amorphous Nb0.6Hf0.4O2.3 on 4H-SiC was studied in ML-r2SCAN with hybrid band edges (remark: a learned potential made the glass; this method failed a lab check), where its ΔEc (insulator relative to the semiconductor) equals 0.0 eV.

Within ML-r2SCAN with hybrid band edges, 4H-SiC with a silica overlayer (remark: a learned potential made the glass; this method failed a lab check) is found to have a ΔEc (insulator relative to the semiconductor) of 3.1 eV.

gallium arsenide with a Ti0.9Zr0.1O2 overlayer was studied in ML-r2SCAN with hybrid band edges (remark: a learned potential made the glass; this method failed a lab check), where its ΔEc (insulator relative to the semiconductor) equals 0.6 eV.

Within ML-r2SCAN with hybrid band edges, amorphous Ga2Sn2O7 on monolayer WSe2 (remark: a learned potential made the glass; this method failed a lab check) is found to have a ΔEc (insulator relative to the semiconductor) of -1.6 eV.

Within ML-r2SCAN with hybrid band edges, gallium nitride with a Ta0.7Sm0.3O2.2 overlayer (remark: a learned potential made the glass; this method failed a lab check; 4f levels left out) is found to have a ΔEc (insulator relative to the semiconductor) of 1.5 eV.

Within ML-r2SCAN with hybrid band edges, gallium nitride with an Y0.8B0.2O1.5 overlayer (remark: a learned potential made the glass; this method failed a lab check) is found to have a ΔEc (insulator relative to the semiconductor) of 1.9 eV.

4H-SiC with a LaNdO3 overlayer was studied in ML-r2SCAN with hybrid band edges (remark: a learned potential made the glass; this method failed a lab check; 4f levels left out), where its ΔEc (insulator relative to the semiconductor) equals -0.1 eV.

Within ML-r2SCAN with hybrid band edges, 4H-SiC with a B0.6La0.4O0.91N0.39 overlayer (remark: a learned potential made the glass; this method failed a lab check) is found to have a ΔEc (insulator relative to the semiconductor) of 1.2 eV.

gallium nitride with a ZnHfO3 overlayer was studied in ML-r2SCAN with hybrid band edges (remark: a learned potential made the glass; this method failed a lab check), where its ΔEc (insulator relative to the semiconductor) equals 1.0 eV.

gallium nitride with an Al0.5Ga0.5O1.09N0.27 overlayer was studied in ML-r2SCAN with hybrid band edges (remark: a learned potential made the glass; this method failed a lab check), where its ΔEc (insulator relative to the semiconductor) equals 1.1 eV.

Within ML-r2SCAN with hybrid band edges, amorphous Lu0.5Zr0.5O1.5N0.17 on 4H-SiC (remark: a learned potential made the glass; this method failed a lab check) is found to have a ΔEc (insulator relative to the semiconductor) of 0.2 eV.

Within ML-r2SCAN with hybrid band edges, indium phosphide with a barium oxide overlayer (remark: a learned potential made the glass; this method failed a lab check) is found to have a ΔEc (insulator relative to the semiconductor) of 1.5 eV.

amorphous Y0.6Al0.4O1.5 on monolayer WS2 was studied in ML-r2SCAN with hybrid band edges (remark: a learned potential made the glass; this method failed a lab check), where its ΔEc (insulator relative to the semiconductor) equals 2.9 eV.

Within ML-r2SCAN with hybrid band edges, amorphous Ga0.6Al0.4O1.5 on Si (remark: a learned potential made the glass; this method failed a lab check) is found to have a ΔEc (insulator relative to the semiconductor) of 0.0 eV.

gallium arsenide with an In0.7Hf0.3O1.22N0.52 overlayer was studied in ML-r2SCAN with hybrid band edges (remark: a learned potential made the glass; this method failed a lab check), where its ΔEc (insulator relative to the semiconductor) equals -0.6 eV.

gallium nitride with a Hf0.8B0.2O1.9 overlayer was studied in ML-r2SCAN with hybrid band edges (remark: a learned potential made the glass; this method failed a lab check), where its ΔEc (insulator relative to the semiconductor) equals 2.2 eV.